Machine-learning estimates, not calculations

Crystal, Theory, Work of separation [J/m²]
Co₂FeAl(110) (Fm3̄m)/YSi₂(112̄0) (P6/mmm), estimated r2SCAN+rVV10, 2.99
HfTe₃(001) (P2₁/m)/Nb₃S₄(112̄0) (P6₃/m), estimated r2SCAN+rVV10, 0.33
I4/mmm SrGa4(101) on P6/mmm NbAu2(10-10), estimated r2SCAN+rVV10, 3.06
Pm-3m SrTl(111) on P63/mmc Tc(0001), estimated r2SCAN+rVV10, 2.3